# Output of a DFT surrogate for possibly hypothetical materials (not calculations)

Calculations on ordered Cs0.8Na0.2F (I4/m) with ML-r²SCAN yield an electron effective mass of 0.5 mₑ.

Calculations on the Ta-Cr-Ni-Ir compound Ta11Cr4Ni2Ir (P-3m1) with ML-r²SCAN yield a shear modulus of elasticity of 101 GPa.

Calculations on single-layer SnSe contacted by Ga (010) with ML-r²SCAN+rVV10 with HSE06 band edges (remark: this method failed a lab check) yield an electron injection barrier of 0.7 eV.

With ML-r²SCAN, we obtain for the interface between SbW and a-SiO2 (remark: a learned potential made the glass) a work of separation W_sep without relaxation of 0.0 J/m².

With ML-HSE, we obtain for Y on Ta's site in YTaO4 (P2/c) (remark: further charges may be stable) an acceptor ionization energy (0/-) of 1.0 eV.

Calculations on the IrO2 (110)/K3P (0001) interface with ML-r²SCAN+rVV10 (remark: this method failed a lab check) yield a work of separation W_sep of 1.8 J/m².

Calculations on CaMgZnIn8NiS16 (C2/c) with ML-r²SCAN yield a low-frequency dielectric constant of 17.

With ML-r²SCAN+rVV10, we obtain for the InGaO3 (10-12)/HfN (100) interface (remark: this method failed a lab check) a work of separation W_sep of 3.2 J/m².

Calculations on Ba2Ca3Dy3Co2Te12 (P4/mmm) with ML-r²SCAN yield a plasma energy of 2.3 eV.

Calculations on Pr4Ga2O9 (P21/c) with ML-r²SCAN yield a heat of formation of -3.2 eV/atom.

With ML-PBEsol + spin-orbit coupling, we obtain for ordered Hf0.25Ti0.75As (Pm-3m) a bulk resistivity at room temperature of 31 uOhm cm.

With ML-r²SCAN+rVV10 with HSE06 band edges, we obtain for GdGaO3 (110) on top of Ge (111) (remark: 4f levels left out) a valence band discontinuity ΔEv (positive if higher in GdGaO3) of -3.9 eV.

Calculations on a ZrBi contact to ZnS (001) with ML-r²SCAN yield an interface energy per unit area of -0.1 J/m².

Calculations on ScMo6RuW2N13 (Cmcm) with ML-r²SCAN yield a heat of formation of -0.7 eV/atom.

Calculations on the (102) surface of MgZrPt2 (P4/mmm) with ML-r²SCAN yield a surface formation energy of 1.4 J/m².

With ML-r²SCAN+rVV10 with HSE06 band edges, we obtain for trigonal SiO2 (10-10) on top of Sc2O2S (0001) a valence band discontinuity ΔEv (positive if higher in SiO2) of -2.5 eV.

With ML-RPBE, we obtain for the (11-1) surface of RhVTe4 (Cm) a RPBE adsorption energy of CO of -0.6 eV.

With ML-HSE, we obtain for CdAg2SiO4 (C2/m) an ion-clamped dielectric constant of 4.1.

With ML-HSE, we obtain for Pd on O's site in Sr6CeSnPd3O16 (Pmn21) (remark: further charges may be stable) an E(+/0) - E_VBM of 1.4 eV.

Calculations on single-layer BiOCl contacted by TiN (110) with ML-r²SCAN+rVV10 with HSE06 band edges (remark: this method failed a lab check) yield an electron injection barrier of -0.4 eV.

Calculations on the Mg-Zn-Co-Ni compound MgZnCoNi (P-62m) with ML-r²SCAN yield a plasma energy of 3.8 eV.

Calculations on chlorine on the oxygen site in samarium titanium bismuth oxide Sm8TiBi4O20 (C2/c) with ML-DD-RSH-CAM (remark: further charges may be stable; 4f levels left out) yield an E(+/0) - E_VBM of 3.5 eV.

With ML-r²SCAN, we obtain for amorphous silicon aluminum oxynitride (Al/(Si+Al) = 0.26, N/(N+O) = 0.07) (remark: a learned potential made the glass) a formation energy of -2.8 eV/atom.

Calculations on the ZrTiTe4 homobilayer with ML-r²SCAN+rVV10 (remark: this method failed a lab check) yield an ideal work of separation of 0.34 J/m².